Machine-learning estimates for materials that may not exist (not calculations).

[ML-r2SCAN with HSE06's shift] non-crystalline Hf15.5Ti11Ta5.8O67.6 (remark: a learned potential made the glass; this method failed a lab check): predicted Tauc-plot optical bandgap = 4.30 eV
[ML-r2SCAN with HSE06's shift] amorphous Ta70Hf19Ni11 oxide (remark: a learned potential made the glass; this method failed a lab check): predicted Tauc-plot optical bandgap = 4.66 eV
[ML-r2SCAN with HSE06's shift] non-crystalline Si17.86P10.39La3.25Mg0.97O67.53 (remark: a learned potential made the glass; this method failed a lab check): predicted Tauc-plot optical bandgap = 6.88 eV
[ML-r2SCAN with HSE06's shift] amorphous Si20Se80 (remark: a learned potential made the glass; this method failed a lab check): predicted Tauc-plot optical bandgap = 1.80 eV
[ML-r2SCAN with HSE06's shift] non-crystalline Al27.3Hf10.6O62.1 (remark: a learned potential made the glass; this method failed a lab check): predicted Tauc-plot optical bandgap = 5.89 eV
[ML-r2SCAN with HSE06's shift] amorphous Hf90Zn10 oxide (remark: a learned potential made the glass; this method failed a lab check): predicted Tauc-plot optical bandgap = 5.37 eV
[ML-r2SCAN with HSE06's shift] amorphous Ga33Mg18Sn35Se14 (remark: a learned potential made the glass; this method failed a lab check): predicted Tauc-plot optical bandgap = 0.68 eV
[ML-r2SCAN with HSE06's shift] non-crystalline Hf/Si-doped Al2O3 (8 cation % Hf and 3 cation % Si) (remark: a learned potential made the glass; this method failed a lab check): predicted Tauc-plot optical bandgap = 5.92 eV
[ML-r2SCAN with HSE06's shift] amorphous Si75Al19Zr6 oxynitride with 28% N (remark: a learned potential made the glass; this method failed a lab check): predicted Tauc-plot optical bandgap = 4.49 eV
[ML-r2SCAN with HSE06's shift] non-crystalline Al23Te14.1O62.8 (remark: a learned potential made the glass; this method failed a lab check): predicted Tauc-plot optical bandgap = 4.01 eV
[ML-r2SCAN with HSE06's shift] non-crystalline arsenic-antimony-selenium-sulfur (6 at.% As, 4 at.% Sb, 13 at.% Se and 77 at.% S) (remark: a learned potential made the glass; this method failed a lab check): predicted Tauc-plot optical bandgap = 2.04 eV
[ML-r2SCAN with HSE06's shift] non-crystalline Al26.7Si8.7Ba8.3O37.1N19.1 (remark: a learned potential made the glass; this method failed a lab check): predicted Tauc-plot optical bandgap = 4.48 eV
[ML-r2SCAN with HSE06's shift] non-crystalline La24.1Nb10.1Sc1.8O64 (remark: a learned potential made the glass; this method failed a lab check): predicted Tauc-plot optical bandgap = 4.71 eV
[ML-r2SCAN with HSE06's shift] non-crystalline Zr23.7Ti6.6Nb2.6O67.1 (remark: a learned potential made the glass; this method failed a lab check): predicted Tauc-plot optical bandgap = 4.36 eV
[ML-r2SCAN with HSE06's shift] non-crystalline germanium-phosphorus-selenium-sulfur (34 at.% Ge, 19 at.% P, 16 at.% Se and 31 at.% S) (remark: a learned potential made the glass; this method failed a lab check): predicted Tauc-plot optical bandgap = 1.32 eV
[ML-r2SCAN with HSE06's shift] non-crystalline Hf19.3Si8.3Sc6.9O65.5 (remark: a learned potential made the glass; this method failed a lab check): predicted Tauc-plot optical bandgap = 5.71 eV